A fitted model's guesses for materials that may not exist

[ML-HSE06 with spin–orbit coupling] Ga0.5625In0.4375As/GaP0.4375As0.5625 heterojunction, (001) orientation, at the in-plane lattice constant of GaAs (remark: this method failed a lab check): CBO (GaAs0.5625P0.4375 relative to In0.4375Ga0.5625As) = 0.59 eV
[ML-HSE06 with spin–orbit coupling] Al0.75Ga0.25P/Ge on GaAs(110) (remark: this method failed a lab check): CBO (Ge relative to Al0.75Ga0.25P) = 0.13 eV
[ML-HSE06 with spin–orbit coupling] Zn0.1875Cd0.8125Se/In0.875Al0.125P on InP(001) (remark: this method failed a lab check): CBO (In0.875Al0.125P relative to Zn0.1875Cd0.8125Se) = 0.42 eV
[ML-HSE06 with spin–orbit coupling] Hg0.6875Zn0.3125S0.375Te0.625/Ga0.5Al0.5Sb heterojunction, (001) orientation, at the in-plane lattice constant of GaSb (remark: this method failed a lab check): CBO (Al0.5Ga0.5Sb relative to Hg0.6875Zn0.3125S0.375Te0.625) = 1.18 eV
[ML-HSE06 with spin–orbit coupling] Ge0.3125Si0.6875/Ge0.875Si0.125 heterojunction, (001) orientation, at the in-plane lattice constant of Si0.4375Ge0.5625 (remark: this method failed a lab check): CBO (Si0.125Ge0.875 relative to Si0.6875Ge0.3125) = 0.42 eV
[ML-HSE06 with spin–orbit coupling] Mg0.4375Hg0.5625Te/Cd0.75Zn0.25Te heterojunction, (110) orientation, at the in-plane lattice constant of InSb (remark: this method failed a lab check): CBO (Zn0.25Cd0.75Te relative to Hg0.5625Mg0.4375Te) = 0.32 eV
[ML-HSE06 with spin–orbit coupling] Ga0.5In0.5P/In0.4375Al0.1875Ga0.375P heterojunction, (001) orientation, at the in-plane lattice constant of Zn0.375Cd0.625Se (remark: this method failed a lab check): CBO (In0.4375Al0.1875Ga0.375P relative to In0.5Ga0.5P) = 0.17 eV
[ML-HSE06 with spin–orbit coupling] Hg0.125Cd0.875Se0.125Te0.875/MgTe on CdTe(001) (remark: this method failed a lab check): CBO (MgTe relative to Hg0.125Cd0.875Se0.125Te0.875) = 1.34 eV
[ML-HSE06 with spin–orbit coupling] Cd0.375Hg0.625S/In0.0625Al0.625Ga0.3125As heterojunction, (001) orientation, at the in-plane lattice constant of InP (remark: this method failed a lab check): CBO (In0.0625Al0.625Ga0.3125As relative to Hg0.625Cd0.375S) = 1.30 eV
[ML-HSE06 with spin–orbit coupling] In0.25Al0.125Ga0.625N/Al0.125Ga0.875N on AlN(0001) (remark: this method failed a lab check): CBO (Al0.125Ga0.875N relative to In0.25Al0.125Ga0.625N) = 0.74 eV
[ML-HSE06 with spin–orbit coupling] Al0.1875Ga0.8125As0.125Sb0.875/In0.25Al0.625Ga0.125As0.375Sb0.625 heterojunction, (001) orientation, at the in-plane lattice constant of GaSb (remark: this method failed a lab check): CBO (In0.25Al0.625Ga0.125As0.375Sb0.625 relative to Al0.1875Ga0.8125As0.125Sb0.875) = 0.18 eV
[ML-HSE06 with spin–orbit coupling] CdS/Hg0.5Cd0.5S on InP(001) (remark: this method failed a lab check): CBO (Hg0.5Cd0.5S relative to CdS) = -0.60 eV
[ML-HSE06 with spin–orbit coupling] In0.25Ga0.75As0.625P0.375/Ge heterojunction, (001) orientation, at the in-plane lattice constant of InP (remark: this method failed a lab check): CBO (Ge relative to In0.25Ga0.75As0.625P0.375) = -0.13 eV
[ML-HSE06 with spin–orbit coupling] In0.5Ga0.5As0.9375Sb0.0625/AlAs heterojunction, (001) orientation, at the in-plane lattice constant of InP (remark: this method failed a lab check): CBO (AlAs relative to In0.5Ga0.5As0.9375Sb0.0625) = 0.61 eV
[ML-HSE06 with spin–orbit coupling] In0.1875Ga0.8125Sb0.75P0.25/Ga0.875Al0.125As heterojunction, (001) orientation, at the in-plane lattice constant of AlP (remark: this method failed a lab check): CBO (Al0.125Ga0.875As relative to In0.1875Ga0.8125Sb0.75P0.25) = 0.29 eV
[ML-HSE06 with spin–orbit coupling] GaSb0.125As0.875/ZnTe0.0625S0.9375 heterojunction, (001) orientation, at the in-plane lattice constant of GaAs (remark: this method failed a lab check): CBO (ZnS0.9375Te0.0625 relative to GaAs0.875Sb0.125) = 0.18 eV